Surrogate-model predictions for materials that may not exist

Formula, Symmetry, Functional, Remark, Result
monoclinic ordered Hg0.4Zn0.6S, C2, ML-r2SCANh, -, ε(0) 12
tetragonal FePd(101) grown on HfO2(010) [Pbca], -, ML-r2SCAN+rVV10, this method failed a lab check, work of interfacial separation 1.9 J/m2